## hexagonal C21H16O3 (#186)
ML-r2SCAN+rVV10 results
hole mass: 9 m_e